# Properties predicted by machine learning (not calculations)

We ran ML-r²SCAN on LaBa₂Sr₆ (No. 2) and found that its transverse sound velocity is 1.47 km s⁻¹.
We ran ML-r2SCAN+rVV10 on Pb₂BBr₅ (No. 14) and found that its transverse sound velocity is 1.25 km s⁻¹.
When Ca3Bi4P4O2 (I4/mmm) is calculated with ML-r²SCAN, the transverse sound velocity is 1.84 km s⁻¹.
When Pt₂PdMg₂ (No. 71) is calculated with ML-r²SCAN, the transverse sound velocity is 2.04 km s⁻¹.
We ran ML-r²SCAN on Hf₂C (No. 58) and found that its transverse sound velocity is 2.81 km s⁻¹.
When Pd₂NiW (No. 139) is calculated with ML-r²SCAN, the transverse sound velocity is 2.69 km s⁻¹.
We ran ML-r²SCAN on AuPrSi (No. 186) and found that its transverse sound velocity is 2.32 km s⁻¹.
When C₁₀H₈Br₂CdO₂ (No. 50) is calculated with ML-r2SCAN+rVV10, the transverse sound velocity is 1.58 km s⁻¹.